Surrogate-model predictions

P-43n Ag3PO4(110) on Fm-3m PbS(110) | ML-predicted r2SCAN+rVV10 | work of separation W_sep 1 J/m2
HoTe(100) [Fm3̄m]/NdHg(110) [Pm3̄m] stack | ML-predicted r2SCAN+rVV10 | work of separation W_sep 1.3 J/m2